Within ML-r2SCAN+U, NiO₈Ta₃ [C2] is found to have an estimated least direct gap slope with log volume of 0.98 eV.
BaFe₂MoO₅ [Pmma] was studied in ML-r2SCAN+U, where its estimated least direct gap slope with log volume equals 1.78 eV.
Within ML-r2SCAN, K3LiAs2O7 [C2221] is found to have an estimated least direct gap slope with log volume of -2.81 eV.
Within ML-r2SCAN, Dy₃InMnS₇ [P6₃] (remark: 4f levels left out) is found to have an estimated least direct gap slope with log volume of 1.33 eV.
Within ML-r2SCAN+U, O₂₄Sb₆V₄Zn₃ [P1̄] is found to have an estimated least direct gap slope with log volume of -1.61 eV.
Within ML-r2SCAN, monoclinic praseodymium aluminum borate (remark: 4f levels left out) is found to have an estimated least direct gap slope with log volume of -2.25 eV.
Sr3CoPtO6 [C2/c] was studied in ML-r2SCAN+U, where its estimated least direct gap slope with log volume equals -1.07 eV.
Within ML-r2SCAN, F₆GdK₃ [P2₁/c] is found to have an estimated least direct gap slope with log volume of -2.66 eV.
Within ML-r2SCAN, ClCsF₆NaSb [Cmc2₁] is found to have an estimated least direct gap slope with log volume of -0.93 eV.
AlCl₄H₂₀N₂₄P [I4̄] was studied in ML-r2SCAN+rVV10, where its estimated least direct gap slope with log volume equals -0.60 eV.
Ag₂BaS₄Sn [P3₁21] was studied in ML-r2SCAN, where its estimated least direct gap slope with log volume equals -0.81 eV.
Within ML-r2SCAN, AsN₃Sr₂ [Cmce] is found to have an estimated least direct gap slope with log volume of -4.36 eV.
Ho₂O₇Si₂ [Fd3̄m] was studied in ML-r2SCAN (remark: 4f levels left out), where its estimated least direct gap slope with log volume equals -4.92 eV.
FeScO(AlO3) [Pmc21] was studied in ML-r2SCAN+U, where its estimated least direct gap slope with log volume equals 1.70 eV.
Within ML-r2SCAN+U, La₂O₈Sr₂TiZn [C2/m] is found to have an estimated least direct gap slope with log volume of 2.08 eV.
TlHSi2O5 [Pnma] was studied in ML-r2SCAN, where its estimated least direct gap slope with log volume equals -0.12 eV.
Within ML-r2SCAN+rVV10, Ag₄Se₁₂Sn₂SrV₂Zn₂ [C2] is found to have an estimated least direct gap slope with log volume of 0.75 eV.
F₆Hg₂OZn₂ [Fd3̄m] was studied in ML-r2SCAN+U, where its estimated least direct gap slope with log volume equals -2.01 eV.
Within ML-r2SCAN, MnO₄PV [C2/m] is found to have an estimated least direct gap slope with log volume of 1.13 eV.
B₂CsCuFeMo₄O₁₆ [P1] was studied in ML-r2SCAN+U, where its estimated least direct gap slope with log volume equals 0.87 eV.
BrCeN [Pmmn] was studied in ML-r2SCAN+rVV10, where its estimated least direct gap slope with log volume equals -0.38 eV.
AuB₂CrO₃S₂ [R3̄m] was studied in ML-r2SCAN, where its estimated least direct gap slope with log volume equals -0.37 eV.
As₄CoCr₂O₁₆Ru₂ [P1̄] was studied in ML-r2SCAN+U, where its estimated least direct gap slope with log volume equals -0.06 eV.
Within ML-r2SCAN+rVV10, GeSSeZn [Pmm2] is found to have an estimated least direct gap slope with log volume of 1.82 eV.
C₆Cs₂KN₆Nb [P2₁2₁2₁] was studied in ML-r2SCAN, where its estimated least direct gap slope with log volume equals 0.20 eV.
Within ML-r2SCAN, O₈ReRuSr₄ [C2/c] is found to have an estimated least direct gap slope with log volume of 1.00 eV.
BMo4Se8 [F-43m] was studied in ML-r2SCAN, where its estimated least direct gap slope with log volume equals 0.92 eV.
C13H15CuN3O5 [Pc] was studied in ML-r2SCAN+rVV10, where its estimated least direct gap slope with log volume equals 0.15 eV.
La₂O₁₂STi₃ [C2/m] was studied in ML-r2SCAN, where its estimated least direct gap slope with log volume equals -1.86 eV.
Within ML-r2SCAN, Sr3CaRhO6 [R-3c] is found to have an estimated least direct gap slope with log volume of 1.18 eV.
Within ML-r2SCAN, FNa₅O₁₆Pr₄Si₄ [P4/nmm] (remark: 4f levels left out) is found to have an estimated least direct gap slope with log volume of -5.25 eV.
Within ML-r2SCAN+rVV10, CdGa2S4 [P-42m] is found to have an estimated least direct gap slope with log volume of -3.39 eV.